ML-r2SCAN predicts that WMnP2 (P21/m) has a plasma energy ħω_p of 2.42 eV. ML-r2SCAN predicts that Li4Ni2SnP3 (P312) has a plasma energy ħω_p of 3.80 eV. ML-r2SCAN gives RhV₃Zr₂ (#166) a plasma energy ħω_p of 3.13 eV. ML-r2SCAN predicts that AlPtCa (#62) has a plasma energy ħω_p of 4.22 eV. ML-r²SCAN+rVV10 gives K6Sn3Te4Pd11 (P-3m1) a plasma energy ħω_p of 2.68 eV. ML-r2SCAN predicts that Zr2WRu5B2 (P4/mbm) has a plasma energy ħω_p of 2.64 eV. ML-r2SCAN predicts that Pd₂RhY₅ (#55) has a plasma energy ħω_p of 2.28 eV. ML-r2SCAN gives Ca₂GaPPtAu (#26) a plasma energy ħω_p of 3.62 eV. ML-r2SCAN gives MgGaAl (P-62m) a plasma energy ħω_p of 6.32 eV. ML-r2SCAN predicts that Sc₄Th (#127) has an unscreened plasma frequency ω_p from the r²SCAN functional of 2.55 eV. ML-r2SCAN predicts that In₅CoAs (#123) has a plasma energy ħω_p of 4.78 eV. ML-r2SCAN gives Ba6PuAgPtRh (P3) a plasma energy ħω_p of 1.32 eV. ML-r2SCAN gives SnRhPdNi (#129) a plasma energy ħω_p of 4.20 eV. ML-r2SCAN gives Co₄Hf₃Mg (#166) a plasma energy ħω_p of 3.65 eV. ML-r2SCAN gives SrAgIn (C2/m) a plasma energy ħω_p of 3.78 eV. ML-r2SCAN gives Sn₂Rh₃Pr (#74) a plasma energy ħω_p of 2.76 eV. ML-r2SCAN gives CdW2Fe8Ga (P42/mmc) a plasma energy ħω_p of 2.79 eV. ML-r2SCAN gives GaNiIn₄ (#11) a plasma energy ħω_p of 5.84 eV. ML-r2SCAN gives GaY₅Se₅ (#12) a plasma energy ħω_p of 1.12 eV. ML-r2SCAN gives SnGa₄Y₄Ge₄Te₃ (#187) a plasma energy ħω_p of 3.00 eV. ML-r2SCAN gives Tb4Mg2Zr3HgPd4 (P4/mbm) a plasma energy ħω_p of 2.30 eV. ML-r²SCAN+rVV10 predicts that Y₆P₂As₃S (#111) has a plasma energy ħω_p of 3.26 eV. ML-r2SCAN predicts that TiYb₃Cs₂F₁₂ (#166) has a plasma energy ħω_p of 0.27 eV. ML-r2SCAN gives Th₃ScSb₂ (#107) a plasma energy ħω_p of 3.46 eV.